Estimates, from a fitted model

Columns: ML-estimated c-axis lattice constant [Å]; ML-estimated formation enthalpy [eV/atom]; ML-estimated heat conductivity [W/(cm K)]
hexagonal TmRh3B2 (P6/mmm) 2.940 -0.74 0.23
tetragonal LiCoAs (P4/nmm) 6.42 -0.49 0.10
Co2CuClO2 (R-3m) 16.34 -1.1 0.034
tetragonal BiSbS (P4/nmm) 16.03 -0.22 0.009
tetragonal Co0.17Fe0.83Sb2O4F0.49 (P42/mbc) 6.91 -1.5 0.018
LaMn2Ge0.2Si1.8 (I4/mmm) 11.44 -0.58 0.064
Lu0.52Yb0.48VO4 (I41/amd) 6.28 -3.2 0.049
tetragonal ErNiAsO (P4/nmm) 8.45 -1.9 0.054
hexagonal Yb2Co12As7 (P-6) 3.434 -0.47 0.020
Pr0.65Tb0.35Co1.78As2 (I4/mmm) 10.34 -0.80 0.10
BaNb2Co2O8 (I41/acd) 20.52 -2.5 0.018
tetragonal Nb3Li1.97Eu1.86Na0.03O10 (I4/mmm) 17.26 -3.0 0.021
LiAgO (I-4m2) 4.644 -1.1 0.031
tetragonal Ba2Zn2Ni(SeO)2 (I4/mmm) 24.53 -1.7 0.016
Ru12Bi5 (R3) 9.04 0.20 0.079
Cs2NiO2 (I4/mmm) 13.07 -1.3 0.014